{"compound": "Mn3NiAl4", "space_group": "P4/mmm", "system": "(203) surface", "method": "ML-DFT (r2SCAN)", "surface energy [J/m2]": 1.78}
{"compound": "Ag2HgSiSeS3(101) surface", "space_group": "Cm", "method": "ML-DFT (r2SCAN)", "surface energy [J/m2]": 0.31}
{"compound": "K6Sn6Pd6Pt(011) surface", "space_group": "Immm", "method": "ML-DFT (r2SCAN)", "surface energy [J/m2]": 0.35}
{"compound": "RuNb2O6", "space_group": "P212121", "system": "(001) surface", "method": "ML-DFT (r2SCAN)", "surface energy [J/m2]": 1.31}